Estimated by a model fitted to DFT

At the ML-estimated r2SCAN+rVV10 level, P6/mmm BaAg5(11-21) on Fm-3m KF(100) (remark: this method failed a lab check: work of separation) shows an ideal work of separation of 0.4 J/m^2.
According to ML-estimated r2SCAN+rVV10, Pm-3m Ba3SnO(100) on Cmc21 SrBi2Ta2O9(100) (remark: this method failed a lab check: work of separation) has an ideal work of separation of 1.8 J/m^2.
According to ML-estimated r2SCAN+rVV10, orthorhombic YGe(001) on a tetragonal LuPO₄(110) substrate (remark: this method failed a lab check: work of separation) has an ideal work of separation of 0.9 J/m^2.
At the ML-estimated r2SCAN+rVV10 level, cubic Ir₃Ge₇(100) on a tetragonal Sn(100) substrate shows an ideal work of separation of 1.5 J/m^2.
At the ML-estimated r2SCAN+rVV10 level, trigonal SiTe₂(10-10) on a L21 Co₂FeAl(110) substrate shows an ideal work of separation of 2.1 J/m^2.
At the ML-estimated r2SCAN+rVV10 level, tetragonal CuMnAs(001) on an orthorhombic Y₄C₅(010) substrate shows an ideal work of separation of 2.6 J/m^2.
According to ML-estimated r2SCAN+rVV10, cubic Fe(110) on a PuBr3-type DyCl₃(010) substrate (remark: this method failed a lab check: work of separation) has an ideal work of separation of 0.9 J/m^2.
According to ML-estimated r2SCAN+rVV10, tetragonal Sn(100) on a cubic CdSe(100) substrate (remark: this method failed a lab check: work of separation) has an ideal work of separation of 0.6 J/m^2.
At the ML-estimated r2SCAN+rVV10 level, AlB2-type YSi₂(10-11) on a tetragonal BaS₃(101) substrate (remark: this method failed a lab check: work of separation) shows an ideal work of separation of 1 J/m^2.
According to ML-estimated r2SCAN+rVV10, hexagonal Mg(0001) on an orthorhombic CoGe₂(201) substrate has an ideal work of separation of 1.9 J/m^2.
At the ML-estimated r2SCAN+rVV10 level, trigonal IrGe₄(10-10) on a rhombohedral InF₃(01-12) substrate (remark: this method failed a lab check: work of separation) shows an ideal work of separation of 0.9 J/m^2.
According to ML-estimated r2SCAN+rVV10, Sc(0001) on LiCl(110) (rock salt structure) (remark: this method failed a lab check: a work of adhesion's change between two substrates) has an ideal work of separation of 0.9 J/m^2.
According to ML-estimated r2SCAN+rVV10, I4/mcm Cr5B3(101) on Pm-3m NbRh3(100) has an ideal work of separation of 5.5 J/m^2.
According to ML-estimated r2SCAN+rVV10, Pm-3m LaMg(110) on Fm-3m Li2S(110) (remark: this method failed a lab check: work of separation) has an ideal work of separation of 1 J/m^2.
According to ML-estimated r2SCAN+rVV10, cubic LuPd(110) on an orthorhombic Nb₂C(100) substrate has an ideal work of separation of 3 J/m^2.
According to ML-estimated r2SCAN+rVV10, hexagonal Hf(10-11) on a SnSe(100) [Pnma] substrate (remark: this method failed a lab check: work of separation) has an ideal work of separation of 2.5 J/m^2.